Crystal & Space group & System & Method & Remark & Result \\
\hline
Y$_2$OS$_2$ & Pnma & - & ML-HSE06 & - & estimated band gap 2.96 eV \\
YPd$_5$S & P4/mmm & (101) surface & ML-RPBE & - & adsorption energy of H by RPBE -0.50 eV \\
C$_{13}$H$_{10}$Cl$_2$N$_2$PdS & P$\bar{1}$ & (001) surface & ML-r²SCAN+rVV10 & - & ionization potential 5.79 eV \\
a-La$_{0.56}$Zr$_{0.39}$Ta$_{0.05}$O$_{1.745}$ & - & - & ML-r²SCAN+rVV10 & a learned potential made the glass & formation energy -3.71 eV/atom \\
amorphous Si84Mo16 oxynitride with 20% N & - & - & ML-r²SCAN with HSE06's shift & a learned potential made the glass; this method failed a lab check & estimated Tauc gap 3.98 eV \\
Ca2YSbO6 & P21/c & (111) surface & ML-r2SCAN & - & surface energy 1.38 J/m² \\
Al$_4$InCoSb$_2$O$_{14}$ & P$\bar{1}$ & temperature: 300 & ML-r2SCAN & - & mean lattice thermal conductivity with one isotope of each element at 300 K by the Boltzmann equation in r2SCAN 15.6 W/(m K) \\
Gd$_2$VO$_2$Se$_2$ & C2/m & - & ML-r2SCAN & - & mean lattice thermal conductivity with one isotope of each element at 300 K by the Boltzmann equation in r2SCAN 6.0 W/(m K) \\
Ru4Co8AlSi3 & R-3m & - & ML-r2SCAN & - & plasma frequency 4.25 eV \\
LiZn2AlTeS3 & Pmn21 & - & ML-HSE06 & - & estimated band gap 3.35 eV \\
Hf$_2$Co$_2$Ni & Immm & - & ML-r2SCAN & - & shear modulus 43.3 GPa \\
C5H6N2O4 & P-1 & - & ML-r²SCAN+rVV10 & without LO-TO splitting & highest zone-center phonon frequency 3420 cm⁻¹ \\
La$_3$Ga$_5$O$_{12}$ & Ia$\bar{3}$d & (110) surface & ML-r2SCAN & - & ionization potential 5.83 eV \\
Y$_5$PSe$_4$ & C2/m & - & ML-r²SCAN+rVV10 & - & plasma frequency 4.42 eV \\
RbCeSnS$_4$ & P4/nbm & (101) surface & ML-r2SCAN & - & ionization potential 3.92 eV \\
LiVSe2 & P63/mmc & - & ML-HSE06, on the structure from r²SCAN+rVV10 & - & electronic permittivity in HSE06 11.5 \\